Calculated results with some random noise added

formula, symmetry, case, functional, remark, result
2H-MoS2, -, V_{S}–V_{S}, approximate HSE06, -, "E_bind (V_{S}^× + V_{S}^× → (V_{S}–V_{S})^×, positive if bound) -0.21 eV"
C-type Y2O3, -, V_{O}–Ge_{Y}, approximate HSE06, -, (1−/1+) level relative to the valence band maximum 4.74 eV
In2O3, Ia-3, "vanadium migration by the interstitial mechanism, bixbyite, charge +3, unpaired electrons: 2", approximate HSE06, -, migration barrier for 3D percolation 1.98 eV
wurtzite GaN, -, P_{N}–Cd_{Ga}, approximate HSE06, Cd_Ga–P_N(+4) can rearrange into a lower defect; Cd_Ga–P_N(+4) may not be converged; Cd_Ga–P_N can rearrange into a lower defect, "E_bind (Cd_{Ga}^• + P_{N}^• + 2 h⁺ → (Cd_{Ga}–P_{N})^••••, positive if bound) 2.77 eV"
4H-SiC, -, O_{i}–Al_{Si}, approximate HSE06, -, (1−/0) level relative to the valence band maximum 1.38 eV
rutile SnO2, "P42/mnm, no. 136", H_{i}–V_{O}, approximate HSE06, -, "E_bind (V_{O}^•• + H_{i}^• → (V_{O}–H_{i})^•••, positive if bound) -0.66 eV"
ferroelectric orthorhombic HfO2, -, N_{O}–F_{O}, approximate HSE06, -, (1+/2+) level's depth below the conduction band minimum 4.12 eV
Si2N2O, "Cmc21, no. 36", N_{O}–C_{N}, approximate HSE06, -, "E_bind (C_{N}^• + N_{O}^• → (C_{N}–N_{O})^••, positive if bound) 0.33 eV"